Mg4KSb3 (P4/mmm), substitutional Fe impurity at the K site, at the allowed chemical potentials that minimize its formation energy by ML-r2SCAN+rVV10 with HSE06 band edges (remark: further charges may be stable) → formation energy in the -1 charge state with the Fermi level at the valence band maximum 3.11 eV
ordered AlP0.75As0.25 (P-43m), As interstitial, at the allowed chemical potentials that minimize its formation energy by ML-r2SCAN+rVV10 with HSE06 band edges (remark: further charges may be stable) → formation energy in the -1 charge state with the Fermi level at the valence band maximum 5.26 eV
Bi2Ba2O5 (P21/c), H interstitial, at the allowed chemical potentials that minimize its formation energy by ML-r2SCAN with HSE06 band edges (remark: further charges may be stable) → formation energy in the -1 charge state with the Fermi level at the valence band maximum 3.77 eV
Sc19In8Ba8 (Cm), substitutional Co impurity at the Sc site, at the allowed chemical potentials that minimize its formation energy by ML-r2SCAN with HSE06 band edges (remark: further charges may be stable) → formation energy in the -1 charge state with the Fermi level at the valence band maximum 2.36 eV